These calculated values have been blurred a little, so none is exact.

In the approximate HSE06 description of the complex formed by a scandium dopant on a hafnium site and an interstitial hydrogen atom in ferroelectric orthorhombic HfO2, the binding energy (positive if they attract) (between neutral defects) is 5.5 eV.
Approximate r2SCAN puts the energy relative to the main interface site (in place of In, in the eighth atomic layer of In0.5Ga0.5As) for substitutional Si on the Al, Ga or In site at the In0.5Al0.5As/In0.5Ga0.5As(001) heterointerface (incorporated dose: 1.44x10^14 at/cm2) at about 0.00 eV.
The approximate r²SCAN+rVV10 result for the work of separation of LaBi (100) [Fm-3m] on an Y2GeO5 (10-1) [C2/c] substrate (remark: this method failed a lab check: work of separation) is 1.79 J/m².
What does approximate HSE06 give for the binding energy (positive if they attract) (C_O(+1) + Nb_Hf(+1) → C_O–Nb_Hf(+2)) of the complex formed by a carbon dopant on an oxygen site and a niobium dopant on a hafnium site in m-HfO2? about 0.69 eV.
For the hole barrier from the first layer into the second of the junction between NaTaO3 and PbSnO3 grown on GdScO3(001), approximate dielectric-dependent hybrid+SOC yields -0.8 eV.
The entry for the complex formed by an aluminum dopant on a hafnium site and a tungsten dopant on a hafnium site in ordered Hf0.5Zr0.5O2 (Pc, monoclinic, ordered alloy) records the approximate r2SCAN binding energy (positive if they attract) (Al_Hf(0) + W_Hf(+2) → Al_Hf–W_Hf(+2)) as about 0.21 eV.
Using approximate r2SCAN, we find that the migration barrier (within the (0 0 1) plane) for molybdenum interstitial migration in ZnO (q = +3, unpaired electrons: 3) (remark: In r2SCAN a form with the displaced host atom further from the guest, or the host further rearranged, lies up to 0.2 eV below the lowest compact form) is 1.11 eV.
This section concerns the complex formed by an aluminum dopant on a gallium site and a nitrogen dopant on an oxygen site in ZnGaInO4 (P2/m, monoclinic, ordered alloy), whose lowest energy found relative to the nearest pair (charge -1, 3.92 Å apart) in approximate r2SCAN is about -0.16 eV.
If you need the metastable transition level above valence band (+4/+3) for the complex formed by a carbon dopant on an oxygen site and a magnesium dopant on a hafnium site in ordered Hf0.5Zr0.5O2 (Pc, monoclinic, ordered alloy) (remark: the host may rearrange around C_O–Mg_Hf(+4); C_O–Mg_Hf(+4) may not be converged), approximate r2SCAN gives 2.05 eV.
For SiO2 (110) [I-42d] on top of Sb2Te3 (0001) [R-3m], approximate r²SCAN+rVV10 with HSE06 band edges gives the valence offset (film less substrate) as about -3.98 eV.
